Rough figures, taken from calculations and perturbed at random.

With approximate r2SCAN+rVV10 with HSE06 band edges, the valence band lineup (film measured from the substrate) for an YPO₄ (110)/CaNb₂O₄ (010) stack is about -7.1 eV.
The predicted association energy (> 0 is attractive) for neutral pair from neutral constituents for the (Hᵢ + Zn_Al) complex in corundum (aluminum(III) oxide), using approximate hybrid DFT (HSE06), is 6.24 eV.
Density functional theory with approximate DFT (r2SCAN) puts the E(solute at interface) − E(solute in bulk GaAs) for the fluorine interstitial at the interface between Al₀.₂₅Ga₀.₇₅As and the GaAs(001) substrate (0.78×10¹⁴ cm⁻²) at -0.6 eV.
Note that the approximate r2SCAN+rVV10 with HSE06 band edges valence band lineup (bottom layer measured from the top layer) for a PbI₂/BiClTe van der Waals heterostructure (remark: this method failed a lab check: barrier for holes) is 1.01 eV.
Using approximate r2SCAN+rVV10 with HSE06 band edges, we find that the conduction band lineup (top layer measured from the bottom layer) for a HfS₂/WTeS van der Waals heterostructure is -0.7 eV.
As for crystalline V₃Ti on top of amorphous ZrO₂ (remark: a learned potential made the glass), the work of separation W_sep without relaxation with approximate DFT (r2SCAN) comes out at 4.83 J m-2.
Note on the (F_N + C_Ga) complex in wurtzite gallium mononitride: association energy (> 0 is attractive) for EF at midgap with approximate hybrid DFT (HSE06) is 1.1 eV.
Property: conduction band lineup (film measured from the substrate); system: a NiSi₃P₄ (101)/hexagonal GaN (11-20) stack; approximate r2SCAN+rVV10 with HSE06 band edges value: -0.08 eV.
As for the (Hf_Si + C_Si) complex in beta-trisilicon tetranitride (P6₃/m, #176), the transition level ε(3−/2−) measured down from the CBM with approximate hybrid DFT (HSE06) comes out at about 1.17 eV.
